At the ML-r2SCAN+rVV10 level, the (11-1) surface of AgSb3S5 [P21/c] shows an ionization potential of 5.37 eV.
At the ML-r2SCAN+rVV10 level, the (10-10) surface of CdSe [P63mc] shows an ionization potential of 5.92 eV.
According to ML-DFT (r2SCAN), a rhombohedral MgAlAsSe(11-20) slab [R3m] has an ionization potential of 5.77 eV.
According to ML-DFT (r2SCAN), a monoclinic Ag5NdS4(001) slab [C2/m] (remark: 4f levels left out) has an ionization potential of 5.33 eV.
According to ML-DFT (r2SCAN), the (110) surface of NiRe2O8 [P213] has an ionization potential of 8.46 eV.
At the ML-DFT (r2SCAN) level, a monoclinic CsUTaO6(010) slab [Cm] shows an ionization potential of 5.75 eV.
At the ML-DFT (r2SCAN) level, a triclinic Ba2Sr3Ta20O55(323) slab [P1] shows an ionization potential of 6.60 eV.
At the ML-DFT (r2SCAN) level, a hexagonal In2TiS5(0001) slab [P622] shows an ionization potential of 6.39 eV.
At the ML-DFT (r2SCAN) level, an orthorhombic Ca4N2Te(130) slab [Cmcm] shows an ionization potential of 3.21 eV.
At the ML-r2SCAN+U level, a monoclinic KTmMnWO6(20-1) slab [P2_1] (remark: 4f levels left out) shows an ionization potential of 3.46 eV.
At the ML-DFT (r2SCAN) level, the (100) surface of Li4NiHfO6 [C2] shows an ionization potential of 5.56 eV.
According to ML-r2SCAN+rVV10, a tetragonal Ba3Ni2O5(001) slab [P4/mmm] has an ionization potential of 2.18 eV.